Estimated by a model fitted to DFT

Calculations on a nearest-neighbor pair of tungsten replacing a carbon atom and titanium substituting for silicon in 4H-SiC with estimated HSE06 yield a binding energy (positive if they attract) (Ti_Si(-1) + W_C(0) → Ti_Si–W_C(-1)) of 1.24 eV.